Rough figures, taken from calculations and perturbed at random

wurtzite AlN (P63mc), Ge on Al's site next to a vacancy of Al by approximate HSE06 → transition level ε(−1/−2) measured from the VBM 2.58 eV
tetragonal SrTiO3 (I4/mcm), Al on Ti's site next to a vacancy of Sr by approximate HSE06 (remark: sensitive to the host's soft mode; the perfect host can distort, which the reference lacks; the host may rearrange around Al_Ti–v_Sr(0)) → transition level ε(0/−3) measured from the VBM 1.16 eV
Si2N2O (Cmc21), vacancy of O next to a vacancy of O by approximate HSE06 → transition level ε(+2/0) measured from the VBM 1.56 eV
monoclinic IGZO (P2/m), hydrogen–zinc complex (H(i)–Zn(Ga)), alloy with ordered site occupancy by approximate HSE06 → transition level ε(+1/0) measured from the VBM -0.3 eV
hexagonal gallium nitride, nitrogen–sulfur complex (N(i)–S(N)) by approximate HSE06 (remark: the host may rearrange around S_N–N_i(+2)) → transition level ε(+2/+1) measured from the VBM 0.86 eV
4H-SiC (P63mc), Be on Si's site next to interstitial F by approximate HSE06 (remark: the host may rearrange around Be_Si–F_i(+1); Be_Si–F_i can rearrange into a lower defect) → transition level ε(+1/0) measured from the VBM 0.73 eV
cubic Sc2O3 (Ia-3), Al on Sc's site next to N on O's site by approximate HSE06 (remark: the host may rearrange around Al_Sc–N_O(+3)) → transition level ε(+4/+3) measured from the VBM 1.4 eV
α-alumina, yttrium–nitrogen complex (Y(Al)–N(O)) by approximate HSE06 (remark: the host may rearrange around N_O–Y_Al(+3)) → transition level ε(+3/+1) measured from the VBM 0.79 eV
beta-gallium oxide (C2/m), titanium–beryllium complex (Ti(Ga)–Be(Ga)) by approximate HSE06 → transition level ε(+1/0) measured from the VBM 1.09 eV
monoclinic ZrO2 (P21/c), Cl on O's site next to interstitial H by approximate HSE06 (remark: at or just beyond a band edge in HSE06) → transition level ε(−1/−2) measured from the VBM 5.66 eV
rutile GeO2 (P42/mnm), As on Ge's site next to Ga on Ge's site by approximate HSE06 (remark: at or just beyond a band edge in HSE06) → transition level ε(0/−2) measured from the VBM 4.06 eV
m-hafnium oxide, fluorine–yttrium complex (F(i)–Y(Hf)) by approximate HSE06 (remark: the host may rearrange around Y_Hf–F_i(-1); Y_Hf–F_i can rearrange into a lower defect) → transition level ε(−1/−2) measured from the VBM 1.51 eV